Surrogate-model predictions

Crystal & Functional & Remark & Work of separation [J/m²] \\
\hline
tetragonal Pt2Si (101) on monoclinic YTaO4 (010) & surrogate r²SCAN+rVV10 & this method failed a lab check: work of separation & 0.65 \\
P4/mmm MnPt(001) on P-3m1 NiTe2(0001) & surrogate r²SCAN+rVV10 & - & 2.15 \\
P63/mmc MnAs(10-10) on Fddd RuGa2(010) & surrogate r²SCAN+rVV10 & this method failed a lab check: work of separation & 2 \\
tetragonal MgF2 (101) on rhombohedral La4Ti3O12 (0001) & surrogate r²SCAN+rVV10 & - & 0.91 \\